Estimates from a network trained on simulations for materials that may not exist (not simulated directly).

Crystal	Space group	Functional	Specific surface energy [J m-2]
Al$_2$CuNb$_4$O$_{10}$ (100)	#58	ML-r2SCAN	1.32